Calculated results with some random noise added

We ran approximate HSE06 on Ti on Hf's site next to Zr on Hf's site in monoclinic HfO2 (space group P21/c) and found that its charge-conserving binding energy for Ti_Hf(-1) + Zr_Hf(0) → Ti_Hf–Zr_Hf(-1) is -0.09 eV.